These calculated values have been blurred a little, so none is exact

monoclinic ZrO2 in P21/c, nearest-neighbor pair of an O vacancy and a vacancy on the O site
functional: approximate HSE06
position of the +2/+1 level above the VBM: 3.54 eV

wurtzite AlN, Al vacancy beside Be substituting for Al
functional: approximate HSE06
remark: Be_Al–v_Al(+1) can rearrange into a lower defect; the host may rearrange around Be_Al–v_Al(+1); Be_Al–v_Al can rearrange into a lower defect
E(+1/0) − E_VBM: 1.56 eV

rhombohedral LaAlO3, Si_Al-V_La pair
functional: approximate HSE06
remark: the host may rearrange around Si_Al–v_La(0)
ε(0/-1) − E_V: 1.13 eV

α-quartz SiO2, F-on-O substitution in the first coordination shell of Mg substituting for Si
functional: approximate HSE06
remark: F_O–Mg_Si(-3) may not be converged; at or just beyond a band edge in HSE06
ε(-1/-3) referenced to the valence band edge: 8.41 eV

bixbyite Sc2O3, zirconium at a scandium site beside silicon in place of one scandium atom
functional: approximate HSE06
-1/-2 level, VBM-referenced: 5.75 eV

monoclinic HfO2, Ti at a Hf site paired with a N_i interstitial
functional: approximate HSE06
remark: Ti_Hf–N_i can rearrange into a lower defect
(+3/+2) level measured from the valence band maximum: 1.35 eV

zinc-blende GaAs, gallium atom occupying an arsenic site beside gallium replacing an arsenic atom
functional: approximate HSE06
thermodynamic charge transition level (+1/0) from the valence band: 0.26 eV

BN in F-43m, empty B lattice site paired with Si on the B sublattice at nearest-neighbour distance
functional: approximate HSE06
transition level above valence band (0/-1): 1.78 eV

wurtzite GaN, Fe occupying one Ga site in the first coordination shell of Be occupying one Ga site
functional: approximate HSE06
energy of the 0/-1 transition above the valence band top: 0.74 eV

rutile SnO2 in P42/mnm, In on Sn's site next to N on O's site
functional: approximate HSE06
transition level above valence band (+3/-1): 1.03 eV

β-Si3N4 in P63/m, complex of a B atom occupying a Si site and the N vacancy
functional: approximate HSE06
transition level above valence band (+2/0): 1.44 eV

θ-Al2O3 in C2/m, Mg in place of one Al atom next to a vacant Al site
functional: approximate HSE06
remark: Mg_Al–v_Al can rearrange into a lower defect
position of the -1/-2 level above the VBM: 1.64 eV